Compound, Theory, Remark, Work of adhesion Wad for rigid separation [J m⁻²]
"NiW/a-Al2O3, interfacial oxygen 2 nm⁻²", ML-DFT-r2SCAN, a learned potential made the glass, 2.10
crystalline Lu3Mg/a-HfO2, ML-DFT-r2SCAN, a learned potential made the glass, 4.16
Nb3Ta/a-SiO2, ML-DFT-r2SCAN, a learned potential made the glass, 2.42
LaSr/a-Al2O3, ML-DFT-r2SCAN, a learned potential made the glass, 2.70
crystalline Tc/a-Al2O3, ML-DFT-r2SCAN, a learned potential made the glass, 1.94
crystalline Zr3Hf/a-HfSiO4, ML-DFT-r2SCAN, a learned potential made the glass, 3.15
"largely disordered AlLu/a-ZrO2, interfacial oxygen 4.5 nm⁻²", ML-DFT-r2SCAN, a learned potential made the glass, 4.32
"largely disordered OsPb/a-Al2O3, interfacial oxygen 2 nm⁻²", ML-DFT-r2SCAN, a learned potential made the glass, 1.04
Ti3Lu/a-Al2O3, ML-DFT-r2SCAN, a learned potential made the glass, 4.05
Zr3Sn/a-ZrO2, ML-DFT-r2SCAN, a learned potential made the glass, 3.20
crystalline V3AgC4/a-SiO2, ML-DFT-r2SCAN, a learned potential made the glass, 0.66
Sb3Pt on amorphous HfO2, ML-DFT-r2SCAN, a learned potential made the glass, 0.27
ZnPb/a-SiO2, ML-DFT-r2SCAN, a learned potential made the glass, 0.04
crystalline Ni3Mo on amorphous ZrO2 with 2 O/nm² between them, ML-DFT-r2SCAN, a learned potential made the glass, 2.80
largely disordered Pb3Ti on amorphous Al2O3, ML-DFT-r2SCAN, a learned potential made the glass, 0.69
Ru/a-HfSiO4, ML-DFT-r2SCAN, a learned potential made the glass, 1.10
AlIr/a-SiO2, ML-DFT-r2SCAN, a learned potential made the glass, 1.03
Nb3Ta/a-HfO2, ML-DFT-r2SCAN, a learned potential made the glass, 3.18
IrSc/a-HfO2, ML-DFT-r2SCAN, a learned potential made the glass, 3.66
"crystalline Zr3MoN4/a-Al2O3, interfacial oxygen 4.5 nm⁻²", ML-DFT-r2SCAN, a learned potential made the glass, 4.41
BaCo/a-ZrO2, ML-DFT-r2SCAN, a learned potential made the glass, 2.47
"Zr3Pt/a-HfO2, interfacial oxygen 2 nm⁻²", ML-DFT-r2SCAN, a learned potential made the glass, 3.79
CdZr/a-ZrO2, ML-DFT-r2SCAN, a learned potential made the glass, 2.16
Ta3Ag on amorphous ZrO2 with 2 O/nm² between them, ML-DFT-r2SCAN, a learned potential made the glass, 3.11
Rh3Zn/a-SiO2, ML-DFT-r2SCAN, a learned potential made the glass, 0.51
crystalline Cu3Ta/a-SiO2, ML-DFT-r2SCAN, a learned potential made the glass, 1.49
Ga3Ru/a-HfO2, ML-DFT-r2SCAN, a learned potential made the glass, 0.92
largely disordered MgRu/a-HfO2, ML-DFT-r2SCAN, a learned potential made the glass, 3.50
"largely disordered Ni3Tl/a-Al2O3, interfacial oxygen 7 nm⁻²", ML-DFT-r2SCAN, a learned potential made the glass, 1.90
Zr3Ni on amorphous ZrO2 with 7 O/nm² between them, ML-DFT-r2SCAN, a learned potential made the glass, 3.50
largely disordered AgPb on amorphous HfO2, ML-DFT-r2SCAN, a learned potential made the glass, 0.34
"crystalline Ta3IrN4/a-Al2O3, interfacial oxygen 7 nm⁻²", ML-DFT-r2SCAN, a learned potential made the glass, 3.49